Rough figures, taken from calculations and perturbed at random

compound  space group  case  method  remark  result
4H-SiC  -  1NN complex of substitutional B on the Si site with C at an interstitial site  approximate HSE06  -  0/-1 ionization level above the VBM 2.68 eV
h-BN  -  Be atom occupying a B site paired with a missing B atom  approximate HSE06  Be_B–v_B(-4) may not be converged; Be_B–v_B can rearrange into a lower defect; v_B(-3) may not be converged; v_B can rearrange into a lower defect  binding energy (positive if they attract) (Be_B(-1) + v_B(-3) → Be_B–v_B(-4)) -1.61 eV
monoclinic Ga2O3  -  C_O-V_O pair  approximate HSE06  the host may rearrange around C_O–v_O(+4); the host may rearrange around C_O(+2)  binding energy (positive if they attract) (C_O(+2) + v_O(+2) → C_O–v_O(+4)) -0.86 eV
wurtzite AlN  -  substitutional Si on the Al site and substitutional Ti on the Al site on neighbouring sites  approximate HSE06  -  binding energy in the neutral charge state 1.23 eV
rutile GeO2  P42/mnm  nearest-neighbor pair of gallium substituting for germanium and gallium substituting for germanium  approximate HSE06  -  energy released by the reaction Ga_Ge(0) + Ga_Ge(0) → Ga_Ge–Ga_Ge(0) 0.15 eV
bixbyite In2O3  -  complex of a vacant In site and the Mg_In substitutional defect at nearest-neighbour separation  approximate HSE06  -  pair binding energy at total charge -1 0.14 eV
anatase TiO2  I41/amd  aluminum replacing a titanium atom paired with niobium on the titanium site  approximate HSE06  the host may rearrange around Al_Ti–Nb_Ti(+2); the host may rearrange around Al_Ti(+1)  association energy for Al_Ti(+1) + Nb_Ti(+1) → Al_Ti–Nb_Ti(+2) 0.04 eV
alpha-quartz SiO2  P3221  Hf in place of one Si atom beside Ga in place of one Si atom  approximate HSE06  Ga_Si–Hf_Si(0) has rearranged away from the named sites; Ga_Si–Hf_Si(-1) is lower with its parts further apart  0/-1 thermodynamic level below the CBM 5.73 eV
Hf0.5Zr0.5O2 in hafnia's polar orthorhombic form, with Hf and Zr in alternate (001) planes  -  substitutional Sr on the Hf sublattice paired with a V_O vacancy  approximate HSE06  the host may rearrange around Sr_Hf–v_O(+2); the host may rearrange around Sr_Hf(+2)  binding energy with the Fermi level at the host's own trapped hole's level 0.71 eV
wurtzite GaN  P63mc  Cd_Ga substitutional defect with Cd on the Ga sublattice as its nearest neighbour  approximate HSE06  -  charge-conserving binding energy for Cd_Ga(-1) + Cd_Ga(-1) → Cd_Ga–Cd_Ga(-2) -0.5 eV
hexagonal La2O3  -  La vacancy beside Ge in place of one La atom  approximate HSE06  the host may rearrange around Ge_La–v_La(-4); Ge_La–v_La(-4) may not be converged; some electrons of Ge_La–v_La(-6) may be the host's own; Ge_La–v_La(-6) may not be converged; Ge_La–v_La can rearrange into a lower defect; the host may rearrange around Ge_La–v_La(-6)  E(-4/-6) − E_VBM 4.59 eV
rock-salt MgO  -  nearest-neighbor pair of a vacancy on the Mg site and a Ti_Mg substitution  approximate HSE06  -  0/-1 thermodynamic level below the CBM 2.57 eV
zinc-blende AlAs  -  complex of Si substituting for Al and a vacancy on the As site  approximate HSE06  Si_Al–v_As can rearrange into a lower defect  binding energy (positive if they attract) (Fermi level at the conduction band's bottom) 1.31 eV
zinc-blende GaAs  F-43m  B on Ga's site next to Si on As's site  approximate HSE06  B_Ga–Si_As(-1) can rearrange into a lower defect  binding energy with pair and constituents neutral 0.12 eV
o-HfO2  Pca21  Si on Hf's site next to Zr on Hf's site  approximate HSE06  -  binding energy with the Fermi level at the conduction band's bottom -0.65 eV
monoclinic ZrO2  P21/c  Nb in place of one Zr atom next to Si replacing a Zr atom  approximate HSE06  -  ε(0/-1) − E_V 4.4 eV